Estimated by a model fitted to DFT

When cubic BaF2 (111) covered by α-CdP2 (100) is calculated with ML-r²SCAN+rVV10, the work of separation per unit area is 0.41 J m-2.

We ran ML-r²SCAN+rVV10 on anti-PbCl2-type Cs2S (100) covered by bcc Ta (110) (remark: this method failed a lab check: work of separation) and found that its work of separation per unit area is 0.43 J m-2.